Estimated by a model fitted to DFT

We ran ML-r2SCAN+rVV10 on a platinum digermanide (110)/rubidium calcium fluoride (100) stack (remark: this method failed a lab check: work of separation) and found that its interface separation energy is 0.44 J m⁻².